Surrogate-model predictions

According to ML-predicted HSE06, Al on Ga's site next to Mo on Ga's site in monoclinic Ga2O3 has a pair binding energy (Al_Ga(0) + Mo_Ga(+2) → Al_Ga–Mo_Ga(+2)) of -0.04 eV.
According to ML-r2SCAN, Mo_Zn + V_Zn complex [-2] in zinc-blende ZnSe has a long-range migration barrier of 1.62 eV.
At the estimated HSE06 level, Sc on Zr's site next to a vacancy of Zr in monoclinic ZrO2 (remark: shallow levels aren't counted) shows a transition level above valence band (-2/-3) of 2.16 eV.
According to surrogate HSE06, an O interstitial beside Mg replacing a Si atom in α-quartz SiO2 (P3221) has a pair binding energy (Mg_Si(-2) + O_i(0) → Mg_Si–O_i(-2)) of 0.6 eV.
At the estimated HSE06 level, one C atom in place of a host Zr atom paired with Ta at a site normally held by Hf at nearest-neighbour distance in HfZrO4 (Pc) (an ordered alloy) shows a charge-neutral pair binding energy of 0.79 eV.
According to ML-HSE06, the Cu_i-N_i complex in 4H-SiC has a pair binding energy (Cu_i(+1) + N_i(+1) → Cu_i–N_i(+2)) of 0.25 eV.
According to surrogate HSE06, the nearest-neighbour pair of an interstitial Ni atom and the Be-on-Al substitution in wurtzite AlN (P63mc) (remark: shallow levels aren't counted) has a +1/0 thermodynamic level (from VBM) of 2.07 eV.
According to ML-estimated HSE06, Cl on the F site next to Zr substituting for Ca in fluorite CaF2 has a binding energy, neutral complex from neutral partners of 0.69 eV.
At the ML-estimated r2SCAN level, vacancy-mediated Cl_O (V_O partner), q = +1 in TiO2 (anatase) shows a hopping barrier for long-range diffusion of 2.8 eV.
According to surrogate HSE06, a vacant O site immediately neighbouring a single Cu atom replacing Mg in rock-salt MgO (remark: shallow levels aren't counted) has a ε(0/-1) − E_V of 4.29 eV.
At the estimated HSE06 level, substitutional Sn on the Al site as a nearest neighbour of substitutional Ge on the Al site in zinc-blende AlAs shows a binding energy, neutral complex from neutral partners of -0.22 eV.
According to ML-estimated HSE06, a complex of vanadium at an interstitial site and an yttrium substitutional on hafnium in ferroelectric orthorhombic hafnium oxide has an Eb (positive means attraction) for (Y(Hf)-vanadium(i))⁻⁴ formed from Y(Hf)⁻¹ + vanadium(i)⁻³ of -0.1 eV.
At the surrogate HSE06 level, interstitial Ni next to interstitial Si in silicon shows a binding energy (positive if they attract) (Ni_i(0) + Si_i(0) → Ni_i–Si_i(0)) of 0.79 eV.
According to surrogate r2SCAN, K_int in charge state +1 in SnO2 (rutile) has a migration enthalpy of 0.29 eV.
At the ML-estimated HSE06 level, B on W's site next to interstitial S in bulk 2H-WS2 shows a binding energy (positive if they attract) (B_W(-2) + S_i(0) → B_W–S_i(-2)) of 0.87 eV.
According to ML-HSE06, one Be atom in place of a host Al atom immediately neighbouring a single C atom replacing Al in α-Al2O3 has a neutral-state association energy of 4.59 eV.
According to ML-predicted HSE06, a complex of Mg in place of one Zn atom and a Nb atom occupying a Zn site in wurtzite ZnO (P63mc) has a binding energy of the pair in charge state +1 of 0.01 eV.
At the estimated HSE06 level, the Ca_In-Te_P complex in cubic InP (F-43m) shows a binding energy (positive if they attract) (Ca_In(-1) + Te_P(+1) → Ca_In–Te_P(0)) of 0.44 eV.
According to ML-HSE06, an interstitial Na atom with substitutional In on the Mo site as its nearest neighbour in 2H-MoS2 (P63/mmc) (remark: shallow levels aren't counted) has a location of ε(0/-1) above the valence band edge of 0.14 eV.
At the surrogate HSE06 level, a V_Si vacancy next to a Cu interstitial in orthorhombic Si2N2O shows a binding energy when E_F lies at the conduction band's bottom of 1.43 eV.
According to ML-predicted HSE06, K on La's site next to Y on La's site in hexagonal La2O3 (P-3m1) (remark: shallow levels aren't counted) has a thermodynamic charge transition level (0/-2) from the valence band of 1.2 eV.
According to ML-predicted HSE06, a complex of In replacing a La atom and P replacing an Al atom in rhombohedral LaAlO3 (remark: shallow levels aren't counted) has an energy of the +2/0 transition above the valence band top of 4.4 eV.
At the ML-estimated HSE06 level, a complex of sulfur substituting for oxygen and a F_i interstitial in hafnon, HfSiO4 shows a binding energy in the neutral charge state of 1.46 eV.
According to surrogate HSE06, a complex of Mg substituting for W and Mo replacing a W atom in bulk 2H-WSe2 has a pair binding energy (Mg_W(0) + Mo_W(0) → Mg_W–Mo_W(0)) of 0.07 eV.